hexagonal H₃O₉P₃Y₂ (P6₃/m, no. 176), at 300 K
functional: ML-DFT (r2SCAN)
τ_median of heat-conducting phonons: 5 ps

hexagonal Al₅Mn (P-62m, no. 189)
functional: ML-DFT (r2SCAN)
Θ_D: 543 K

rhombohedral Cu₃S₃Sb (R3c, no. 161)
functional: ML-DFT (r2SCAN)
maximum longitudinal piezoelectric strain coefficient: 20 pC/N

CaSn2GeP4 (P2/m)
functional: ML-r2SCAN+rVV10
elastic stiffness C66: 45 GPa

orthorhombic CaCo₂F₈Zn (Cmmm, no. 65)
functional: ML-r2SCAN+U shifted to the HSE06 gap
n at 589 nm: 1.5

MgSr2Pt7P2 (P21/c)
functional: ML-DFT (r2SCAN)
reflectance at 650 nm: 58 %

Y2Zn2O5 (Pnma)
functional: ML-DFT (r2SCAN)
predicted E_g (direct): 2.4 eV

rhombohedral LaN₃W (R3c, no. 161)
functional: ML-DFT (PBEsol)
density: 10 g/cm^3

tetragonal P₄Rh₃RuSr₂ (P-4m2, no. 115)
functional: ML-DFT (r2SCAN)
average interband ε₂ between 800 and 2500 nm: 27

monoclinic BaCuMg₁₁ (C2/m, no. 12)
functional: ML-DFT (r2SCAN)
root-mean-square Fermi velocity: 5.8 ×10⁵ m/s

monoclinic CuScZn (C2/m, no. 12)
functional: ML-DFT (r2SCAN)
interband contribution to ε_2 at 5 eV: 8.2

tetragonal Ca₅Ga₃ (I4/mcm, no. 140)
functional: ML-DFT (r2SCAN)
root-mean-square Fermi velocity: 2.9 ×10⁵ m/s

monoclinic Cl₃In₃Mg₂O₉Pb₄ (P2₁, no. 4)
functional: ML-r2SCAN+U
Pugh ratio (K/G): 2.1

Ag2PtO2 (Immm)
functional: ML-DFT (r2SCAN)
inverse volume compressibility: 114 GPa

rhombohedral Co₃Cu₃₀Mg₂Y (R-3m, no. 166)
functional: ML-DFT (r2SCAN)
λ × ρ_0: 16 ×10⁻¹⁶ Ω m²

cubic Al₆Cd₅O₁₄ (Fm-3m, no. 225)
functional: ML-DFT (r2SCAN)
effective mass of the hole polaron: 9 m_e

tetragonal As₄Ca₂CdNi₃ (P-4m2, no. 115)
functional: ML-DFT (r2SCAN)
reflectance at 550 nm: 32 %

rhombohedral CuTiW₂ (R-3m, no. 166)
functional: ML-DFT (r2SCAN)
interband contribution to ε_2 at 3 eV: 19

monoclinic Ga₂Ni₄Pt₂Rh (Cm, no. 8)
functional: ML-DFT (r2SCAN)
lowest plasmon energy: 18 eV

trigonal AtCl₃Tl₄ (P-3m1, no. 164)
functional: ML-r2SCAN shifted to the HSE06 gap with spin–orbit coupling
refractive index along the c axis at 589 nm: 2.6

Ni2CuAl5 (I4/mmm)
functional: ML-DFT (r2SCAN)
reflectance at 633 nm: 56 %

orthorhombic CaCoO₄Rh (Pnma, no. 62)
functional: ML-r2SCAN+U shifted to the HSE06 gap
Abbe number V_d: 9

orthorhombic Hf₂Ir (Cmcm, no. 63)
functional: ML-DFT (r2SCAN)
dip position in the reflection spectrum: 418 nm

orthorhombic Ba₁₁GaSb₉ (Iba2, no. 45)
functional: ML-r2SCAN+rVV10
effective mass of electrons along the crystallographic c axis: 2.0 m_e